Machine-learning estimates (not calculations)

Q: What does ML-r²SCAN+rVV10 give for amorphous K76Ga9Sn9Ni6 oxide (remark: a learned potential made the glass)?
A: The density is 3.74 g/cc.

Q: What does ML-r²SCAN+rVV10 give for glassy Sb<sub>57</sub>Se<sub>17</sub>S<sub>26</sub> (at.%) (remark: a learned potential made the glass)?
A: The density is 5.11 g/cc.